Predictions of a model fitted to DFT (not simulated directly).

Ca3WO6 (10-1) (P2_1/c)/CuInS2 (110) (I-42d) was studied in ML-r2SCAN+rVV10 with HSE06 band edges, where its valence band discontinuity ΔEv (positive if higher in Ca3WO6) equals -2.46 eV.

GaSb (110) (F-43m)/YN (100) (Fm-3m) was studied in ML-r2SCAN+rVV10 with HSE06 band edges, where its valence band discontinuity ΔEv (positive if higher in GaSb) equals 0.89 eV.

Within ML-r2SCAN+rVV10 with HSE06 band edges, BaF2 (110) (Fm-3m)/MgTi2O5 (110) (Cmcm), lattice match 2 is found to have a valence band discontinuity ΔEv (positive if higher in BaF2) of -2.32 eV.

R-3c Cr2O3(0001) on P21/m PbTi3O7(100) was studied in ML-r2SCAN+rVV10 with HSE06 band edges, where its valence band discontinuity ΔEv (positive if higher in Cr2O3) equals 0.19 eV.

Within ML-r2SCAN+rVV10 with HSE06 band edges, Cmcm La3TaO7(110) on P63/mmc MoSe2(0001), fit 2 is found to have a valence band discontinuity ΔEv (positive if higher in La3TaO7) of -0.48 eV.

CaS (100) (Fm-3m)/SrAl4O7 (100) (C2/c) was studied in ML-r2SCAN+rVV10 with HSE06 band edges, where its valence band discontinuity ΔEv (positive if higher in CaS) equals 2.02 eV.

Within ML-r2SCAN+rVV10 with HSE06 band edges, BaAgSb (0001) (P6_3/mmc)/KDyS2 (0001) (R-3m), lattice match 2 (remark: 4f levels left out) is found to have a valence band discontinuity ΔEv (positive if higher in BaAgSb) of 2.88 eV.

Within ML-r2SCAN+rVV10 with HSE06 band edges, KF (100) (Fm-3m)/Li3N (10-10) (P6/mmm) is found to have a valence band discontinuity ΔEv (positive if higher in KF) of -5.82 eV.